Estimates, from a fitted model

Columns: ML-estimated band gap [eV]; ML-estimated bulk modulus [GPa]; ML-estimated static dielectric constant; ML-estimated Debye temperature θ_D [K]; ML-estimated thermal conductivity [W/(m K)]
potassium titanium oxide (K2Ti2O5) 3.90, 69, 11.2, 425, 2.75
Mo2P2O9 2.01, 64, 7.5, 494, 8.3
potassium cerium phosphide (K2CeP2) 1.10, 32.5, 13.9, 242, 2.13
Zr0.19Ti0.81Se2 (P-3m1) 0.10, 39.2, 74, 230, 2.78
gallium magnesium zinc selenide (Ga2Mg0.04Zn0.96Se4) 2.46, 47.0, 9.8, 259, 3.35
Ba2MgSeO6 3.49, 126, 12.5, 467, 3.75
As2PbSe4 1.18, 34.2, 82, 179, 0.79
Sr3BYS6 2.98, 51, 12.8, 296, 0.94